Predictions of a model fitted to DFT for possibly hypothetical materials (not first-principles results).

With ML-r2SCAN+rVV10, we obtain for PtSmGeBr₇ (space group Cmcm) (remark: 4f levels left out) a predicted band gap of 1.09 eV. Calculations on the Al₀.₅Si₀.₅O₁.₅Er₀.₁₇/4H-SiC interface with ML-r2SCAN with hybrid band edges (remark: a learned potential made the glass; this method failed a lab check; 4f levels left out) yield an electron barrier of 1.61 eV. Calculations on Ti₃HgSb₆ (space group R3̄) with ML-hybrid DFT (HSE06) yield a predicted band gap of 0.00 eV. With ML-DFT (r2SCAN), we obtain for Nb₂LaRbO₇ (space group Pmc2₁) a predicted band gap of 2.76 eV. With ML-DFT (r2SCAN), we obtain for Ir₆Al₆Ca (space group Immm) a predicted band gap of 0.00 eV. With ML-DFT (r2SCAN), we obtain for amorphous Hf₀.₈₆Ti₀.₁₁Al₀.₀₃O₁.₉₈₅ (remark: a learned potential made the glass) a static dielectric constant of 19.7. With ML-r2SCAN+rVV10, we obtain for the interface between NiAl(110) and SnO₂(101) (rutile structure) (remark: this method failed a lab check) a work of separation of 2.32 J/m². With ML-r2SCAN+rVV10 with HSE06 band edges, we obtain for monolayer SnSe2 on Pb(111) (remark: this method failed a lab check) an electron barrier of 0.05 eV. Calculations on Cd and Mg on each other's sites in ordered ThMg₁.₅Cd₀.₅ (space group P3̄) (charge: 0) with ML-r2SCAN+rVV10 yield an energy to exchange two nearby atoms of 0.00 eV. With ML-hybrid DFT (HSE06), we obtain for ScCuKS₃ (space group Cmcm) a formation energy of -1.34 eV per atom. With ML-r2SCAN+rVV10, we obtain for ML PtSe₂/TiTe₂ a unrelaxed work of separation of 0.28 J/m². With ML-r2SCAN+rVV10, we obtain for an AlB2-type YSi₂(101̄0)/ferroelectric orthorhombic ZrO₂(110) junction (remark: this method failed a lab check) a work of separation of 1.32 J/m². With ML-r2SCAN+rVV10, we obtain for amorphous Ta₀.₄₇Nb₀.₃Hf₀.₁₈Ga₀.₀₅O₂.₃₆ (remark: a learned potential made the glass) a formation energy of -3.04 eV/atom. With ML-DFT (r2SCAN), we obtain for La3CoO6 (space group Pc) a predicted band gap of 1.02 eV. With ML-DFT (r2SCAN), we obtain for Pt₈Ra₃Ba₂₁O₄₈ (space group F4̄3m) (remark: without LO-TO splitting) a highest zone-center phonon frequency of 719 cm⁻¹. With ML-DFT (r2SCAN), we obtain for Fe₃Se (space group P6₃/mmc) a predicted band gap of 0.00 eV.